Estimates from a network trained on simulations (not calculations):

compound; functional; remark; electron barrier height [eV]
hexagonal Co(0001) on top of tetragonal InGaP₂(112) [zincblende (110)], lattice match 2; ML-r2SCAN+rVV10 with HSE06 band edges; this method failed a lab check; 0.64
P4/mmm TiAlN2(001) [rock salt (100)] on Fm-3m YN(100); ML-r2SCAN+rVV10 with HSE06 band edges; this method failed a lab check; -0.35
monoclinic TaTe₂(201̄) on top of cubic GaP(100); ML-r2SCAN+rVV10 with HSE06 band edges; this method failed a lab check; 1.86
cubic AuZn(110) on top of tetragonal AgGaTe₂(101); ML-r2SCAN+rVV10 with HSE06 band edges; this method failed a lab check; 0.56
cubic HoMg(100) on top of cubic ZnS(100); ML-r2SCAN+rVV10 with HSE06 band edges; "this method failed a lab check; 4f levels left out"; 1.34
cubic HfIr₃(111) on top of monoclinic GdNbO₄(110); ML-r2SCAN+rVV10 with HSE06 band edges; "this method failed a lab check; 4f levels left out"; 1.74
cubic Ag(100) on top of cubic Ag₂O(100); ML-r2SCAN+rVV10 with HSE06 band edges; this method failed a lab check; 0.14
rhombohedral Y₂C(0001) on top of cubic NaF(100); ML-r2SCAN+rVV10 with HSE06 band edges; this method failed a lab check; 1.23
rhombohedral Ni₃Se₂(101̄1) on top of orthorhombic ZrO₂(110); ML-r2SCAN+rVV10 with HSE06 band edges; this method failed a lab check; 2.22
cubic Bi₂Ir₂O₇(100) on top of orthorhombic BaB₂Se₆(001); ML-r2SCAN+rVV10 with HSE06 band edges; this method failed a lab check; 1.30
cubic VRh₃(100) on top of monoclinic La₂SiO₅(010); ML-r2SCAN+rVV10 with HSE06 band edges; this method failed a lab check; 2.33
cubic SrPd₂(100) on top of cubic Mg₂Ge(110); ML-r2SCAN+rVV10 with HSE06 band edges; this method failed a lab check; 0.27
cubic Au(111) on top of hexagonal BeO(101̄0); ML-r2SCAN+rVV10 with HSE06 band edges; this method failed a lab check; 5.58
cubic Th(110) on top of hexagonal AlN(112̄0); ML-r2SCAN+rVV10 with HSE06 band edges; this method failed a lab check; 2.47
tetragonal NbP(103) on top of hexagonal BN(0001); ML-r2SCAN+rVV10 with HSE06 band edges; this method failed a lab check; 3.54
orthorhombic TaB(010) on top of cubic KZnF₃(100); ML-r2SCAN+rVV10 with HSE06 band edges; this method failed a lab check; 1.65
cubic Ta(111) on top of orthorhombic PbO(100); ML-r2SCAN+rVV10 with HSE06 band edges; this method failed a lab check; 0.28
orthorhombic Cu₂SnTe₃(010) on top of cubic ZnAl₂S₄(100); ML-r2SCAN+rVV10 with HSE06 band edges; this method failed a lab check; 0.88
trigonal Sb₂Te(0001) on top of hexagonal Zr₂N₂S(0001); ML-r2SCAN+rVV10 with HSE06 band edges; this method failed a lab check; 0.19
cubic Co(110) on top of monoclinic GdTaO₄(111̄); ML-r2SCAN+rVV10 with HSE06 band edges; "this method failed a lab check; 4f levels left out"; 1.55
Im-3m Na(100) on P-4m2 AlInP2(001) [zincblende (100)]; ML-r2SCAN+rVV10 with HSE06 band edges; this method failed a lab check; 0.88
cubic NbN(100) on top of cubic Y₃Al₅O₁₂(110); ML-r2SCAN+rVV10 with HSE06 band edges; this method failed a lab check; 1.75
Fm-3m Al(110) on Ama2 Sr2SnS4(010); ML-r2SCAN+rVV10 with HSE06 band edges; this method failed a lab check; 0.96
cubic Pt(111) on top of cubic Cu₃TaSe₄(110); ML-r2SCAN+rVV10 with HSE06 band edges; this method failed a lab check; 1.31
Fm-3m Ag(110) on P63mc AlN(11-20); ML-r2SCAN+rVV10 with HSE06 band edges; this method failed a lab check; 2.80
orthorhombic SrSn(010) on top of orthorhombic Ba₂ZnBi₂(110); ML-r2SCAN+rVV10 with HSE06 band edges; this method failed a lab check; 0.02
hexagonal Tc(0001) on top of tetragonal ZnF₂(110); ML-r2SCAN+rVV10 with HSE06 band edges; this method failed a lab check; 1.72
orthorhombic ZrSi₂(010) on top of hexagonal CdSe(0001)A; ML-r2SCAN+rVV10 with HSE06 band edges; this method failed a lab check; -0.10
tetragonal IrO₂(110) on top of tetragonal InGaP₂(001) [zincblende (100)], lattice match 4; ML-r2SCAN+rVV10 with HSE06 band edges; this method failed a lab check; 1.13
trigonal Sb₂Te(0001) on top of orthorhombic Sr₃P₄(010); ML-r2SCAN+rVV10 with HSE06 band edges; this method failed a lab check; 0.80
cubic La(100) on top of rhombohedral Bi₄Te₃(101̄4); ML-r2SCAN+rVV10 with HSE06 band edges; this method failed a lab check; -0.02
tetragonal TiAl₃(101) on top of orthorhombic Ta₃I₇(110); ML-r2SCAN+rVV10 with HSE06 band edges; this method failed a lab check; 0.51